Rough figures, taken from calculations and perturbed at random

approximate HSE predicts that the complex formed by a Lu-on-Hf substitution and an O-site vacancy in monoclinic HfO2 in P21/c, no. 14 has a pairing energy (energy cost of separating the pair) for Lu_Hf⁻ + V_O⁻ → (Lu_Hf-V_O)²⁻ of -0.76 eV. approximate HSE gives the complex formed by a Ti-on-Ga substitution and a Zn-on-Ga substitution in monoclinic Ga2O3 a pairing energy (energy cost of separating the pair) for Fermi level at the host's own trapped hole's level of -0.04 eV. approximate HSE gives the complex formed by H in an interstitial position and a native O interstitial in m-ZrO2 a pairing energy (energy cost of separating the pair) for H_i⁺ + O_i⁰ → (H_i-O_i)⁺ of 0.18 eV. approximate HSE predicts that the S–vacancy pair in cubic diamond (C) has a pairing energy (energy cost of separating the pair) for S_C⁰ + V_C⁻ → (S_C-V_C)⁻ of 9.76 eV.